Calculated results with some random noise added

α-quartz GeO2 [P3121], P atom occupying a Ge site beside an Al_Ge substitution | approximate HSE06 | +1/0 ionization level above the VBM: 1.29 eV
4H-SiC, As replacing a Si atom paired with a V_C vacancy | approximate HSE06 | binding energy evaluated at the conduction band's bottom: 2.67 eV